Surrogate-model predictions

According to estimated HSE06, a nearest-neighbor pair of interstitial H and interstitial Fe in monoclinic HfO2 [P21/c] (remark: shallow levels aren't counted) has a +1/0 ionization level above the VBM of 3.95 eV.
At the surrogate HSE06 level, the Te_O-Co_i complex in θ-Al2O3 [C2/m] (remark: shallow levels aren't counted) shows a ε(0/-1) referenced to the valence band edge of 5.9 eV.